- HfW2 on InGaP2(110): ML-r²SCAN with HSE06 band edges (remark: this method failed a lab check) n-type barrier height 0.74 eV
- glassy TaSiAlOxNy (Ta:Si:Al = 45:38:17, O:N = 65:35): an ML model of a learned potential mass density 5.31 g/cm³
- cubic zinc telluride (110)/cubic cadmium telluride (100) heterojunction: ML-r²SCAN+rVV10 with HSE06 band edges band offset VBM(ZnTe) − VBM(CdTe) 0.04 eV
- chalcopyrite InGaAs2, phosphorus dopant on a gallium site (P_Ga): ML-DD-RSH-CAM (remark: further charges may be stable) (+1/0) CTL above the VBM 0.86 eV
- NaLiY2S4 (Imma), Li on Y's site: ML-HSE06 (remark: further charges may be stable) (0/−1) CTL above the VBM 0.53 eV
- CeAl2AmO6 (P-3m1): ML-r²SCAN+U bare plasma frequency ω_pl 0.48 eV
- In0.8125Ga0.1875As/Cd0.125Mg0.875S0.25Te0.75 on InP(001): ML-HSE06 + spin-orbit coupling (remark: this method failed a lab check) band offset VBM(In0.8125Ga0.1875As) − VBM(Cd0.125Mg0.875S0.25Te0.75) 0.55 eV
- Y5Os2O12 (No. 12): ML-HSE06 electronic dielectric constant 4.91
- NaPtGa5 (No. 123): ML-r2SCAN bare plasma frequency ω_pl 6.31 eV
- monolayer GeSe on NbC(100): ML-r²SCAN+rVV10 unrelaxed work of adhesion 0.84 J m⁻²
- C22H30CdCl2N10O6W2 (No. 2): ML-r²SCAN+rVV10 predicted energy gap 2.63 eV
- glassy Al0.45Si0.38La0.17O1.69: ML-r²SCAN+rVV10 (remark: a learned potential made the glass) Young modulus 91 GPa
- copper (111) contact to MoSi2N4 monolayer: ML-r²SCAN+rVV10 unrelaxed work of adhesion 0.44 J m⁻²
- Fr2InBr5 (No. 107): ML-r²SCAN+rVV10 m_h 2.64 mₑ
- Ca12Hf2ZnGa10 (No. 166): ML-r2SCAN electrical resistivity at 300 K 69 μΩ cm
- RbSr2BiTi4O12 (No. 25): ML-r2SCAN elastic shear modulus 51 GPa
- iron monoaluminide on a silicon (100) substrate: ML-r²SCAN with HSE06 band edges (remark: this method failed a lab check) n-type barrier height 0.44 eV
- Ti4GaSnTa2 (No. 187): ML-r2SCAN predicted energy gap 0.00 eV
- hexagonal rhenium (0001)/H-phase Ti2AlN (0001) junction: ML-r²SCAN+rVV10 (remark: this method failed a lab check) work of separation 5.75 J m⁻²
- Hf3ZrAl3GaO14 (P-1): ML-r2SCAN ΔH_f -3.40 eV per atom
- BaAg2SnSeS3 (P1), Sr on Ba's site, in the growth that favours it most: ML-r²SCAN+rVV10 with HSE06 band edges (remark: further charges may be stable) formation energy ΔE_f with the Fermi level at the center of the bandgap 0.14 eV
- Ti7Nb8SnC16 (P-1), (001) surface: ML-r2SCAN electron work function 3.87 eV
- PbHfxTi1−xO3 (x = 0.25)/calcium stannate, coherently strained to (001)-oriented KTaO3: an ML model of a dielectric-dependent hybrid + spin-orbit coupling (remark: this method failed a lab check) band offset CBM(CaSnO3) − CBM(PbHf0.25Ti0.75O3) 0.62 eV
- Mg9Mn2V2Ge16O33 (No. 12): ML-r²SCAN+U compression modulus 126 GPa